Values estimated by a neural network for real and hypothetical materials.

ML-r2SCAN+U run on F1 Hg1 Li1 Na1 O4 P1 (space group No. 14) finished: hole eff. mass = 4 mₑ
ML-r2SCAN+rVV10 run on As5 F1 Sr8 (space group No. 82) finished: electron effective mass = 0.3 mₑ
an ML model of a dielectric-dependent hybrid+SOC run on β-Al0.25In0.25Ga1.5O3/β-AlGa0.75In0.25O3 interface grown on β-Al0.5Ga1.5O3(001) (remark: this method failed a lab check) finished: valence band offset of β-Al0.25In0.25Ga1.5O3 with respect to β-AlIn0.25Ga0.75O3 = 0.2 eV
ML-r²SCAN run on Al4 Ba2 C5 Ti1 Zr3 (space group No. 160) finished: predicted bandgap energy = 0.0 eV
ML-r2SCAN+rVV10 run on BiOI(001) (P4/nmm)/YScO3(100) (Pnma) (remark: this method failed a lab check) finished: W_sep = 0.3 J/m2
ML-r2SCAN+rVV10 run on B1 K1 Na1 P2 Rb1 (space group No. 12) finished: average lattice thermal conductivity κL at 300 K without isotope scattering (Boltzmann transport equation, r2SCAN) = 0.9 W m⁻¹ K⁻¹
ML-r²SCAN run on HfMo2 contact to CdSe(000-1) finished: interface energy per unit area = 0.2 J/m2
ML-r²SCAN run on As2 Pt1 (space group No. 225) finished: unscreened plasma frequency ωp from the r²SCAN functional = 2.6 eV
ML-r2SCAN+rVV10 run on Ba3Mg4Ga2Sb6 (space group I222) finished: formation energy per atom = -0.8 eV atom⁻¹
ML-r²SCAN run on Mg1 N41 Ti26 (space group No. 36) finished: electron-phonon resistivity at 300 K = 105 μΩ-cm
ML-HSE06 run on Mg2Sn7B6S6O19 (space group P-1) finished: predicted bandgap energy = 2.5 eV
ML-HSE06 run on Au1 F12 Sb2 (space group No. 2) finished: predicted bandgap energy = 3.3 eV
ML-HSE06 run on amorphous Ge96Ta4 oxynitride with 25% N (remark: a learned potential made the glass) finished: predicted bandgap energy with band tails included = 3.5 eV
ML-r2SCAN+rVV10 with HSE06 band edges run on 1L α-In2Se3 (octahedral In down) contacted by Sn(101) (remark: this method failed a lab check) finished: Schottky barrier height for electrons = -0.5 eV
ML-r2SCAN+rVV10 run on Bi6 Pd1 Rh1 (111) (space group No. 12) finished: γ_surf = 0.7 J/m2
ML-HSE06 run on Cd2 Cr1 I1 (space group No. 12) finished: predicted bandgap energy = 0.0 eV